Approximate values from a learned model for known or invented materials:

1. MgV9Zn2Se12 [P4/m, #83]: ML-DFT (r2SCAN) (remark: without LO-TO splitting) maximum zone-center phonon frequency (no LO-TO splitting) 290 cm-1